Estimated by a model fitted to DFT

We ran surrogate r²SCAN+rVV10 on Fd-3m YPt2(110) on P63mc GaN(10-10) (remark: this method failed a lab check: work of separation) and found that its work of separation is 2.38 J/m².
We ran surrogate r²SCAN+rVV10 on rock-salt indium monotelluride (100) grown on anti-Ruddlesden–Popper Ca$_4$Bi$_2$O (001) (remark: this method failed a lab check: work of separation) and found that its work of separation is 0.48 J/m².
We ran surrogate r²SCAN+rVV10 on R-3m LiPb(11-20) on R3m BaTiO3(11-20) (remark: this method failed a lab check: work of separation) and found that its work of separation is 0.82 J/m².
When fcc copper (100) grown on hexagonal thallium indium disulfide (10$\bar{1}$0) is calculated with surrogate r²SCAN+rVV10 (remark: this method failed a lab check: work of separation), the work of separation is 1.25 J/m².
We ran surrogate r²SCAN+rVV10 on B$_{27}$-TiB (001) grown on L12 CuAu$_3$ (110) and found that its work of separation is 3.58 J/m².
We ran surrogate r²SCAN+rVV10 on hexagonal Pm (0001) grown on bcc potassium (111) and found that its work of separation is 0.61 J/m².
When L12 VRh$_3$ (111) grown on B2 TbMg (100) is calculated with surrogate r²SCAN+rVV10, the work of separation is 3.5 J/m².
When hexagonal Nb$_5$N$_6$ (0001) grown on tetragonal tantalum dioxide (100) is calculated with surrogate r²SCAN+rVV10, the work of separation is 2.16 J/m².
When hexagonal ruthenium (0001) grown on trigonal aluminum phosphate (0001) is calculated with surrogate r²SCAN+rVV10 (remark: this method failed a lab check: work of separation), the work of separation is 1.47 J/m².
We ran surrogate r²SCAN+rVV10 on P63/mmc Dy(10-10) on P63mc AlN(11-20) (remark: this method failed a lab check: work of separation) and found that its work of separation is 2.38 J/m².
We ran surrogate r²SCAN+rVV10 on hexagonal ruthenium (10$\bar{1}$1) grown on orthorhombic nickel monosilicide (111) and found that its work of separation is 4.97 J/m².
When rhombohedral Pt$_2$Te$_3$ (0001) grown on rock-salt magnesium oxide (100) is calculated with surrogate r²SCAN+rVV10 (remark: this method failed a lab check: work of separation), the work of separation is 0.34 J/m².
We ran surrogate r²SCAN+rVV10 on tetragonal lanthanum copper oxyselenide (100) grown on rhombohedral RbErS$_2$ (10$\bar{1}$4) and found that its work of separation is 0.97 J/m².
When MAX-phase Ti$_2$AlN (0001) grown on tetragonal strontium molybdate (112) is calculated with surrogate r²SCAN+rVV10 (remark: this method failed a lab check: work of separation), the work of separation is 2.93 J/m².
When tetragonal Zr$_3$Te (110) grown on fcc platinum (110) is calculated with surrogate r²SCAN+rVV10, the work of separation is 6.52 J/m².
We ran surrogate r²SCAN+rVV10 on tetragonal tantalum phosphide (001) grown on hexagonal Sc$_5$Ge$_3$ (0001) and found that its work of separation is 3.32 J/m².
When cubic LaPb$_3$ (111) grown on rhombohedral Sb$_2$TeSe$_2$ (0001) is calculated with surrogate r²SCAN+rVV10 (remark: this method failed a lab check: work of separation), the work of separation is 0.54 J/m².
When cubic carbon (110) grown on tetragonal copper aluminum disulfide (110) is calculated with surrogate r²SCAN+rVV10, the work of separation is 1.35 J/m².
We ran surrogate r²SCAN+rVV10 on cubic LaZn (111) grown on hexagonal boron nitride (0001) (remark: this method failed a lab check: work of separation) and found that its work of separation is 0.37 J/m².
When NaTl-type LiGa (110) grown on orthorhombic scandium(III) sulfide (001) is calculated with surrogate r²SCAN+rVV10 (remark: this method failed a lab check: work of separation), the work of separation is 1.13 J/m².
We ran surrogate r²SCAN+rVV10 on Fm-3m ZrN(100) on P63mc PbI2(0001) (remark: this method failed a lab check: work of separation) and found that its work of separation is 0.52 J/m².
We ran surrogate r²SCAN+rVV10 on cubic carbon (110) grown on tetragonal rubidium azide (001) and found that its work of separation is 1.28 J/m².
We ran surrogate r²SCAN+rVV10 on B2 TiTc (111) grown on orthorhombic calcium titanate (010) (remark: this method failed a lab check: work of separation) and found that its work of separation is 2.8 J/m².
We ran surrogate r²SCAN+rVV10 on the nickel monosilicide (011)–molybdenum (110) interface (remark: this method has passed no lab check, and failed one on pairs that react) and found that its work of separation is 4.01 J/m².